A fitted model's guesses for possibly hypothetical materials

Within ML-r2SCAN+U shifted to the HSE06 gap, NaGeYF6 (P312) is found to have an onset of direct absorption at 10 per μm of 6.03 eV. WMnN2 (P63/mmc) was studied in ML-r2SCAN shifted to the HSE06 gap, where its onset of direct absorption at 10 per μm equals 2.18 eV. AgRb3S2 (R-3c) was studied in ML-r2SCAN+rVV10 shifted to the HSE06 gap, where its onset of direct absorption at 10 per μm equals 4.13 eV. UGa2Cl6 (P42/mnm) was studied in ML-r2SCAN+U shifted to the HSE06 gap, where its onset of direct absorption at 10 per μm equals 3.95 eV. Within ML-r2SCAN shifted to the HSE06 gap, GdLiP4O12 (C2/c) is found to have an onset of direct absorption at 10 per μm of 9.11 eV. Cu2Mn3Cr(RbO4)6 (P1) was studied in ML-r2SCAN+U shifted to the HSE06 gap, where its onset of direct absorption at 10 per μm equals 2.26 eV. Within ML-r2SCAN shifted to the HSE06 gap, ZnLiCsH4 (P1) is found to have an onset of direct absorption at 10 per μm of 5.48 eV. Li2BaThF8 (I-4) was studied in ML-r2SCAN shifted to the HSE06 gap, where its onset of direct absorption at 10 per μm equals 9.65 eV.